Machine-learning estimates, not calculations

When a Ti$_{3}$AlN(100)/SrS(100) stack is calculated with surrogate r2SCAN+rVV10 (remark: this method failed a lab check: work of separation), the W$_{sep}$ is 1.19 J/m^2.
When a Pd$_{4}$S(100)/RbTbSe$_{2}$(10-14) stack is calculated with surrogate r2SCAN+rVV10 (remark: this method failed a lab check: work of separation), the W$_{sep}$ is 1.29 J/m^2.
When a Ca(100)/LiF(100) stack is calculated with surrogate r2SCAN+rVV10 (remark: this method failed a lab check: work of separation), the W$_{sep}$ is 0.39 J/m^2.
When P-3m1 CaZn2As2(0001) on R-3c AlF3(01-12) is calculated with surrogate r2SCAN+rVV10, the W$_{sep}$ is 0.32 J/m^2.
When a Ba$_{5}$Nb$_{4}$O$_{15}$(0001)/Rb$_{2}$Se(111) stack is calculated with surrogate r2SCAN+rVV10, the W$_{sep}$ is 0.9 J/m^2.
We ran surrogate r2SCAN+rVV10 on a CuAl$_{2}$(101)/Cd(0001) stack and found that its W$_{sep}$ is 1.36 J/m^2.
We ran surrogate r2SCAN+rVV10 on a ZrRh$_{3}$(110)/Ti$_{2}$InN(0001) stack and found that its W$_{sep}$ is 5.49 J/m^2.
We ran surrogate r2SCAN+rVV10 on Fm-3m HfB12(100) on Pm-3n Nb3Sn(100) and found that its W$_{sep}$ is 5.02 J/m^2.
We ran surrogate r2SCAN+rVV10 on an AlB$_{2}$(10-11)/ScAl$_{3}$(100) stack and found that its W$_{sep}$ is 2.34 J/m^2.
We ran surrogate r2SCAN+rVV10 on an In(101)/TaB(111) stack and found that its W$_{sep}$ is 2.39 J/m^2.
We ran surrogate r2SCAN+rVV10 on a MgCl$_{2}$(0001)/Ag$_{2}$SeO$_{4}$(001) stack and found that its W$_{sep}$ is 0.29 J/m^2.
When an YH$_{2}$(111)/PtO$_{2}$(100) stack is calculated with surrogate r2SCAN+rVV10 (remark: this method failed a lab check: work of separation), the W$_{sep}$ is 4.81 J/m^2.
When CuZn(110) on Hf-terminated orthorhombic perovskite-type SrHfO$_{3}$(010) is calculated with surrogate r2SCAN+rVV10 (remark: this method failed a lab check: a work of adhesion's change between two substrates), the W$_{sep}$ is 1.13 J/m^2.
We ran surrogate r2SCAN+rVV10 on Pa-3 RuS2(100) on Pnma NaMgF3(101) and found that its W$_{sep}$ is 0.61 J/m^2.
When Sc(0001) on CuAl2-type Mo$_{2}$B(101) is calculated with surrogate r2SCAN+rVV10 (remark: this method has passed no lab check, and failed one on pairs that react), the W$_{sep}$ is 4.15 J/m^2.
When a TiN(100)/Ti$_{3}$AlN(100) stack is calculated with surrogate r2SCAN+rVV10, the W$_{sep}$ is 4.03 J/m^2.
When P42/mnm MgF2(110) on R-3m RbLaO2(0001) is calculated with surrogate r2SCAN+rVV10, the W$_{sep}$ is 0.25 J/m^2.
We ran surrogate r2SCAN+rVV10 on Pnma Ni2Ge(001) on Fm-3m MnS(100) (remark: this method failed a lab check: work of separation) and found that its W$_{sep}$ is 1.96 J/m^2.
When a SrF$_{2}$(111)/TbN(100) stack is calculated with surrogate r2SCAN+rVV10, the W$_{sep}$ is 0.61 J/m^2.
We ran surrogate r2SCAN+rVV10 on an In(001)/BaH$_{2}$(001) stack (remark: this method failed a lab check: work of separation) and found that its W$_{sep}$ is 0.7 J/m^2.
We ran surrogate r2SCAN+rVV10 on a Gd$_{2}$BiO$_{2}$(001)/CuSe$_{2}$(101) stack and found that its W$_{sep}$ is 2.85 J/m^2.
When a Ti$_{3}$AlN(111)/SrZnO$_{2}$(001) stack is calculated with surrogate r2SCAN+rVV10 (remark: this method failed a lab check: work of separation), the W$_{sep}$ is 3.29 J/m^2.
We ran surrogate r2SCAN+rVV10 on Tl(0001) on Si-ended V3Si(111) (A15 structure) (remark: this method has passed no lab check, and failed one on pairs that react) and found that its W$_{sep}$ is 1.78 J/m^2.
We ran surrogate r2SCAN+rVV10 on Cmce BaSiN2(010) on R-3m NaTmS2(10-14) and found that its W$_{sep}$ is 0.52 J/m^2.
When P-3m1 Ni2In3(10-10) on Fm-3m MgS(100) is calculated with surrogate r2SCAN+rVV10 (remark: this method failed a lab check: work of separation), the W$_{sep}$ is 0.63 J/m^2.
When a Cs$_{2}$TeBr$_{6}$(100)/CaZnF$_{4}$(001) stack is calculated with surrogate r2SCAN+rVV10, the W$_{sep}$ is 0.23 J/m^2.
We ran surrogate r2SCAN+rVV10 on a hexagonal Co(10-10)/NiAl(110) stack and found that its W$_{sep}$ is 3.74 J/m^2.
When a RuO$_{2}$(110)/Tm(0001) stack is calculated with surrogate r2SCAN+rVV10, the W$_{sep}$ is 6.02 J/m^2.
When CuPd(110) on Zr-terminated orthorhombic perovskite-type CaZrO$_{3}$(010) is calculated with surrogate r2SCAN+rVV10 (remark: this method failed a lab check: a work of adhesion's change between two substrates), the W$_{sep}$ is 1.39 J/m^2.
We ran surrogate r2SCAN+rVV10 on a SnO$_{2}$(100)/LiC(101) stack and found that its W$_{sep}$ is 0.87 J/m^2.
We ran surrogate r2SCAN+rVV10 on P-62m TaN(10-11) on Pnnm NiSb2(010) and found that its W$_{sep}$ is 1.75 J/m^2.
When a Ni(110)/Pt$_{2}$Ge(10-10) stack is calculated with surrogate r2SCAN+rVV10, the W$_{sep}$ is 3.71 J/m^2.